Estimated by a model fitted to DFT

Task: estimate the ML-r2SCAN+rVV10 result for the SiO$_2$(001) [P4$_1$2$_1$2]/tetragonal LiOH(001) interface.
Answer: work of interfacial separation 2.2 J/m²

Q: What does ML-r2SCAN+rVV10 give for the rock-salt NdTe(100)/hexagonal AuSn(10$\bar{1}$0) interface?
A: The work of interfacial separation is 1.14 J/m².

Q: What does ML-r2SCAN+rVV10 give for the fcc Rh(100)/trigonal MgO$_2$H$_2$(0001) interface (remark: this method failed a lab check: work of separation)?
A: The work of interfacial separation is 0.59 J/m².

Task: estimate the ML-r2SCAN+rVV10 result for W(110) in contact with ZrSi(111) (FeB structure) (remark: this method has passed no lab check, and failed one on pairs that react).
Answer: work of separation (WoS) 4.31 J/m²

Task: estimate the ML-r2SCAN+rVV10 result for the α-Pt$_2$Si(112)/cubic YZn(110) interface.
Answer: work of interfacial separation 3.32 J/m²

Task: estimate the ML-r2SCAN+rVV10 result for the rock-salt NdS(100)/cubic BeSe(100) interface (remark: this method failed a lab check: work of separation).
Answer: work of interfacial separation 1 J/m²

Q: What does ML-r2SCAN+rVV10 give for the fcc Pb(111)/hexagonal Mg(10$\bar{1}$1) interface?
A: The work of interfacial separation is 1.26 J/m².

Task: estimate the ML-r2SCAN+rVV10 result for the orthorhombic Ta$_5$B$_6$(010)/tetragonal Ba$_2$PbO$_4$(001) interface (remark: this method failed a lab check: work of separation).
Answer: work of interfacial separation 1.53 J/m²

Q: What does ML-r2SCAN+rVV10 give for the bcc Na(110)/rhombohedral RbYS$_2$(10$\bar{1}$4) interface (remark: this method failed a lab check: work of separation)?
A: The work of interfacial separation is 0.26 J/m².

Q: What does ML-r2SCAN+rVV10 give for Zn(0001) in contact with Co-terminated CoSi(111) (FeSi structure) (remark: this method has passed no lab check, and failed one on pairs that react)?
A: The work of separation (WoS) is 2.05 J/m².

Q: What does ML-r2SCAN+rVV10 give for CoAl(110) in contact with Mo-terminated Mo$_3$Si(110) (A15 structure) (remark: this method has passed no lab check, and failed one on pairs that react)?
A: The work of separation (WoS) is 4.49 J/m².

Q: What does ML-r2SCAN+rVV10 give for the trigonal Ti$_2$O(10$\bar{1}$0)/hexagonal Na$_3$As(10$\bar{1}$0) interface (remark: this method failed a lab check: work of separation)?
A: The work of interfacial separation is 1.43 J/m².

Task: estimate the ML-r2SCAN+rVV10 result for the tetragonal TiAl$_3$(001)/hexagonal Tm(10$\bar{1}$0) interface.
Answer: work of interfacial separation 2.86 J/m²

Task: estimate the ML-r2SCAN+rVV10 result for Fd-3m LiGa(110) on Pnma YScO3(100) (remark: this method failed a lab check: work of separation).
Answer: work of interfacial separation 1.06 J/m²

Task: estimate the ML-r2SCAN+rVV10 result for I-4 Ni3P(110) on Fm-3m Pt(100).
Answer: work of interfacial separation 3.5 J/m²

Q: What does ML-r2SCAN+rVV10 give for P6/mmm YSi2(10-11) on P43212 Cu2S(100) (remark: this method failed a lab check: work of separation)?
A: The work of interfacial separation is 1.22 J/m².

Task: estimate the ML-r2SCAN+rVV10 result for the orthorhombic Y$_4$C$_5$(110)/bcc Mo(110) interface.
Answer: work of interfacial separation 3.14 J/m²

Task: estimate the ML-r2SCAN+rVV10 result for Im-3m Nb(111) on F-43m GaAs(110) (remark: this method failed a lab check: work of separation).
Answer: work of interfacial separation 3.09 J/m²

Task: estimate the ML-r2SCAN+rVV10 result for the γ′-Cu$_3$Al(100)/fcc Cu(100) interface.
Answer: work of interfacial separation 3.19 J/m²

Task: estimate the ML-r2SCAN+rVV10 result for Imma BaAg2(112) on I4/mmm Pa(101).
Answer: work of interfacial separation 2.02 J/m²

Task: estimate the ML-r2SCAN+rVV10 result for the fcc Rh(111)/tetragonal MoSi$_2$(001) interface.
Answer: work of interfacial separation 5.14 J/m²

Task: estimate the ML-r2SCAN+rVV10 result for Rh(111) on PtSi(210) (MnP structure) (remark: this method has passed no lab check, and failed one on pairs that react).
Answer: work of separation (WoS) 3.55 J/m²

Task: estimate the ML-r2SCAN+rVV10 result for Pnma Ca2Si(100) on Pm-3m BaSnO3(100).
Answer: work of interfacial separation 2.63 J/m²

Q: What does ML-r2SCAN+rVV10 give for the γ′-Cu$_3$Al(021)/cubic CaSe(100) interface (remark: this method failed a lab check: work of separation)?
A: The work of interfacial separation is 1.09 J/m².

Task: estimate the ML-r2SCAN+rVV10 result for the tetragonal AgAlS$_2$(101)/tetragonal TlInSe$_2$(211) interface.
Answer: work of interfacial separation 0.72 J/m²

Q: What does ML-r2SCAN+rVV10 give for the A15 Nb$_3$Au(111)/orthorhombic Y$_4$C$_5$(010) interface?
A: The work of interfacial separation is 3.92 J/m².

Q: What does ML-r2SCAN+rVV10 give for R-3m YOF(0001) on P-3m1 TiS2(0001)?
A: The work of interfacial separation is 0.32 J/m².

Task: estimate the ML-r2SCAN+rVV10 result for the L12 Ni$_3$Si(111)/cubic ScAl$_3$(111) interface.
Answer: work of interfacial separation 3.54 J/m²

Task: estimate the ML-r2SCAN+rVV10 result for the orthorhombic TiGe$_2$(001)/trigonal PtSe$_2$(0001) interface.
Answer: work of interfacial separation 0.83 J/m²

Q: What does ML-r2SCAN+rVV10 give for the tetragonal TiAlN$_2$(001) [rock salt (100)]/Heusler Co$_2$FeSi(100) interface?
A: The work of interfacial separation is 4.67 J/m².

Q: What does ML-r2SCAN+rVV10 give for the trigonal SiTe$_2$(01$\bar{1}$1)/tetragonal Nb$_4$N$_5$(100) interface?
A: The work of interfacial separation is 1.48 J/m².

Task: estimate the ML-r2SCAN+rVV10 result for the tetragonal Zr$_5$Te$_4$(110)/marcasite-type CuSe$_2$(001) interface.
Answer: work of interfacial separation 1.35 J/m²